Estimates for ideal, clean interfaces

We ran surrogate r2SCAN+rVV10 on an AuZn(110)/BaO2(110) stack (remark: this method failed a lab check: work of separation) and found that its work of interfacial separation is 0.9 J/m2.